Estimated by a model fitted to DFT

[estimated HSE06] AlN (P63mc), Ta migration by the interstitial mechanism, wurtzite, charge +1: rate-limiting migration barrier = 1.86 eV
[estimated r2SCAN] ZnS (F-43m), interstitial Al [+1], zinc-blende: energy barrier for diffusion (excluding formation) = 1.07 eV
[estimated r2SCAN] WSe2 (P63/mmc), Cr migration by the interstitial mechanism, bulk 2H, charge +1: hopping barrier for long-range diffusion = 0.94 eV
[ML-estimated HSE06] BeO (P63mc), O-site Br with an adjacent O vacancy, q = +3, wurtzite: migration barrier = 3.42 eV
[ML-predicted HSE06] MgO (Fm-3m), interstitial Co diffusion, rock-salt, charge +3: hopping barrier for long-range diffusion = 0.82 eV
[ML-HSE06] GaAs, Re substituting Ga and migrating via a Ga vacancy with charge +1, zinc-blende: long-range migration barrier = 2.47 eV
[surrogate HSE06] GeO2, B_i in the -1 charge state, α-quartz: kinetic barrier to long-range diffusion = 2.23 eV
[ML-r2SCAN] TiN (Fm-3m), H_N-V_N pair, rock-salt: migration energy = 2.37 eV
[ML-predicted r2SCAN] BAs (F-43m), interstitial Ge diffusion, zinc-blende, charge 0: migration barrier = 1.38 eV
[ML-estimated r2SCAN] orthorhombic YF3, -2 state of the Ge interstitial: migration enthalpy = 0.88 eV
[ML-predicted r2SCAN] monoclinic ZrO2, +3 state of vacancy-mediated N_O (V_O partner): rate-limiting migration barrier = 1.74 eV
[ML-r2SCAN] zircon, ZrSiO4, Ca atom at an interstitial site in the +2 charge state: activation energy for migration = 0.32 eV
[estimated r2SCAN] HfO2 (P21/c), vacancy-assisted Se on O sites (with V_O) with charge -2, monoclinic: diffusion barrier = 3.51 eV
[surrogate r2SCAN] In2O3 (Ia-3), migration of interstitial nitrogen, bixbyite, charge -1: energy barrier for diffusion (excluding formation) = 1.78 eV
[ML-predicted r2SCAN] ZnSe, Nb_Zn-V_Zn pair in charge state 0, zinc-blende: long-range migration barrier = 1.69 eV
[ML-estimated r2SCAN] CaF2 (Fm-3m), Sb_Ca–V_Ca pair in the +1 charge state, fluorite-type: energy barrier for diffusion (excluding formation) = 2.66 eV
[ML-predicted HSE06] ZnTe (F-43m), F migration by the interstitial mechanism, zinc-blende, charge +1: activation energy for migration = 1.18 eV
[ML-r2SCAN] α-quartz SiO2, 0 state of interstitial Cd: long-range migration barrier = 0.14 eV
[ML-estimated HSE06] InGaAs2 (P-4m2), Sn interstitial, q = +4, ordered zinc-blende: kinetic barrier to long-range diffusion = 1.52 eV
[ML-estimated r2SCAN] Y2O3 (Ia-3), Al atom at an interstitial site carrying total charge -1, bixbyite: long-range migration barrier = 1.35 eV
[ML-estimated r2SCAN] HfSiO4 (I41/amd), Nb atom at an interstitial site, q = +2, zircon-type: migration enthalpy = 0.52 eV
[surrogate HSE06] CdTe (F-43m), Ca(i), q = +2, zinc-blende: kinetic barrier to long-range diffusion = 0.91 eV
[ML-estimated r2SCAN] GaSb, Ga-site Zr with an adjacent Ga vacancy [-2], zinc-blende: migration energy = 1.91 eV
[ML-predicted HSE06] InGaZnO4 (P2/m), Si_int, q = +2, ordered crystalline: migration barrier = 1.29 eV
[ML-estimated r2SCAN] NiSi2, H in interstitial configuration, fluorite-type: long-range migration barrier = 0.41 eV
[surrogate r2SCAN] SnO (P4/nmm), interstitially diffusing Mn in charge state +3, tetragonal: migration barrier = 0.7 eV
[ML-predicted HSE06] YOF (R-3m), interstitially diffusing As, q = +5, rhombohedral: rate-limiting migration barrier = 2.46 eV
[ML-predicted r2SCAN] 3C-silicon carbide (#216), interstitial vanadium diffusion, doubly positive: migration barrier = 2.71 eV
[ML-predicted r2SCAN] La2O3 (P-3m1), interstitial Pt diffusion, hexagonal, charge +1: hopping barrier for long-range diffusion = 1.16 eV
[ML-r2SCAN] θ-Al2O3, vacancy-mediated S_O (V_O partner) with charge -2: hopping barrier for long-range diffusion = 4.57 eV
[estimated HSE06] C (Fd-3m), Bi on interstitial sites with charge 0, diamond-cubic: hopping barrier for long-range diffusion = 5.22 eV
[ML-estimated r2SCAN] C54 TiSi2, Ti-site C with an adjacent Ti vacancy: kinetic barrier to long-range diffusion = 3.52 eV